Surrogate-model predictions

## film of Nb2B3(010) on Mg2Ge(111)
surrogate r2SCAN+rVV10 results
remark: this method failed a lab check: work of separation
work of separation per unit area: 2.1 J m-2

## film of PtIn2(111) on Bi2Te2Se(0001)
surrogate r2SCAN+rVV10 results
remark: this method failed a lab check: work of separation
work of separation per unit area: 0.6 J m-2

## Rh(111)/N-terminated MoN(11−20) interface
surrogate r2SCAN+rVV10 results
remark: this method has passed no lab check, and failed one on pairs that react
interface separation energy: 2.8 J m-2

## film of W2B(001) on YIr2(110)
surrogate r2SCAN+rVV10 results
work of separation per unit area: 5.4 J m-2

## Rh(001)/TaN-terminated ε-TaN-type TaN(0001) interface
surrogate r2SCAN+rVV10 results
remark: this method has passed no lab check, and failed one on pairs that react
interface separation energy: 3.3 J m-2

## film of Ca2Ge(100) on BP(110)
surrogate r2SCAN+rVV10 results
work of separation per unit area: 1.1 J m-2

## film of monoclinic HfZrO4(10-2) [ferroelectric hafnia (210)] on CaPtF6(01-12)
surrogate r2SCAN+rVV10 results
work of separation per unit area: 1 J m-2

## film of Pd2Si(10-10) on BeSe(111)A
surrogate r2SCAN+rVV10 results
remark: this method failed a lab check: work of separation
work of separation per unit area: 1.2 J m-2

## Fdd2 Y3Ge5(011) on P63/mmc Zr(10-11)
surrogate r2SCAN+rVV10 results
work of separation per unit area: 3.1 J m-2

## film of NiMnSb(100) on PbTe(100)
surrogate r2SCAN+rVV10 results
remark: this method failed a lab check: work of separation
work of separation per unit area: 1.5 J m-2

## CuAu(101)/Mo-terminated Mo2B(001) interface
surrogate r2SCAN+rVV10 results
remark: this method has passed no lab check, and failed one on pairs that react
interface separation energy: 3.8 J m-2

## Cmcm YGe(111) on I-43d Cu15Si4(110)
surrogate r2SCAN+rVV10 results
work of separation per unit area: 2.6 J m-2

## film of InN(10-10) on Li2PdO2(011)
surrogate r2SCAN+rVV10 results
work of separation per unit area: 1 J m-2

## film of BiOI(001) on KCl(100)
surrogate r2SCAN+rVV10 results
work of separation per unit area: 0.2 J m-2

## Sb(0001)/LiTaO3(11−20) interface
surrogate r2SCAN+rVV10 results
remark: this method failed a lab check: a work of adhesion's change between two substrates
interface separation energy: 0.3 J m-2

## film of PrMg(111) on cubic ZrO2(111)
surrogate r2SCAN+rVV10 results
remark: this method failed a lab check: work of separation
work of separation per unit area: 1.2 J m-2

## film of cubic CdS(100) on t-ZrO2(001)
surrogate r2SCAN+rVV10 results
work of separation per unit area: 0.6 J m-2

## film of TiGe2(001) on Cu(100)
surrogate r2SCAN+rVV10 results
work of separation per unit area: 2.9 J m-2

## film of Ta2N(0001) on K3Sb(0001)
surrogate r2SCAN+rVV10 results
remark: this method failed a lab check: work of separation
work of separation per unit area: 1.1 J m-2

## film of Au(110) on IrGe(001)
surrogate r2SCAN+rVV10 results
work of separation per unit area: 2.2 J m-2

## film of HfH2(101) on ScAl3(100)
surrogate r2SCAN+rVV10 results
work of separation per unit area: 2.5 J m-2

## film of Ge(111) on PrOI(001)
surrogate r2SCAN+rVV10 results
work of separation per unit area: 0.3 J m-2

## P63/mmc PdTe(10-10) on I-42d CuInSe2(110)
surrogate r2SCAN+rVV10 results
remark: this method failed a lab check: work of separation
work of separation per unit area: 0.8 J m-2

## film of Ni3P(110) on CsPbCl3(100)
surrogate r2SCAN+rVV10 results
remark: this method failed a lab check: work of separation
work of separation per unit area: 0.8 J m-2

## film of NiSb2(101) on CuS(0001)
surrogate r2SCAN+rVV10 results
work of separation per unit area: 1 J m-2

## Cmcm YGe(001) on Pm-3m ScPd3(100)
surrogate r2SCAN+rVV10 results
work of separation per unit area: 2.8 J m-2

## film of CuTe(001) on MgSiAs2(110)
surrogate r2SCAN+rVV10 results
remark: this method failed a lab check: work of separation
work of separation per unit area: 0.2 J m-2

## R-3c Fe2O3(0001) on P-3m1 BaMg2P2(0001)
surrogate r2SCAN+rVV10 results
work of separation per unit area: 2.1 J m-2

## film of PbBr2(100) on BP(110)
surrogate r2SCAN+rVV10 results
work of separation per unit area: 0.4 J m-2

## I41/amd LuPO4(100) on Fddd BaAu2P4(011)
surrogate r2SCAN+rVV10 results
work of separation per unit area: 0.8 J m-2

## film of LaMg3(100) on MgIn2S4(100)
surrogate r2SCAN+rVV10 results
remark: this method failed a lab check: work of separation
work of separation per unit area: 2.5 J m-2

## film of Ta2C(0001) on TaMoN(001)
surrogate r2SCAN+rVV10 results
work of separation per unit area: 3.1 J m-2